Approximate values: calculated results with some random noise added.

In approximate HSE06, the metastable (3-/2-) level relative to the valence band maximum associated with N on O's site next to Sn on Hf's site in monoclinic HfO2 (P21/c) (remark: some electrons of N_O–Sn_Hf(-3) may be the host's own) is 5.16 eV.
Result for the Sr–N complex (Sr_La–N_O) in hexagonal La2O3 (P-3m1, no. 164) (remark: the host may rearrange around N_O–Sr_La(+4); N_O–Sr_La(+4) may not be converged), approximate HSE06 level, metastable (4+/5+) level relative to the valence band maximum: about 0.41 eV.
The predicted metastable (3-/2-) level relative to the valence band maximum for C on O's site next to W on Hf's site in HfZrO4 (Pc, an ordered alloy), using approximate HSE06, is 5.03 eV.
The metastable (3-/2-) level relative to the valence band maximum that approximate HSE06 assigns to the vacancy–Nb complex (V_Ti–Nb_Ti) in rutile TiO2 (remark: sensitive to the host's soft mode) is about -0.17 eV.
When the vacancy–Be complex (V_As–Be_Ga) in CuAu-I ordered In0.5Ga0.5As (modeled as an ordered alloy) is treated with approximate HSE06, the metastable (+/2+) level relative to the valence band maximum is about 0.54 eV.
With the approximate HSE06 functional, the metastable (+/2+) level relative to the valence band maximum for the vacancy–Mg complex (V_O–Mg_Ti) in tetragonal SrTiO3 (I4/mcm, no. 140) (remark: sensitive to the host's soft mode; the perfect host can distort, which the reference lacks; the host may rearrange around Mg_Ti–v_O(+2)) works out to 0.9 eV.
With approximate r2SCAN, the metastable (0/+) level relative to the valence band maximum for the Ti–C complex (Ti_Zr–C_O) in monoclinic ZrO2 is about 2.6 eV.
Next is the Ti–Sr complex (Ti_Hf–Sr_Hf) in HfO2 (Pca2_1, no. 29), where approximate r2SCAN puts the metastable (2-/-) level relative to the valence band maximum at 1.1 eV.
Q: What is the approximate r2SCAN metastable (0/+) level relative to the valence band maximum for the H–P complex (H_i–P_Si) in HfSiO4 (I4_1/amd, no. 141)? A: 2.23 eV.
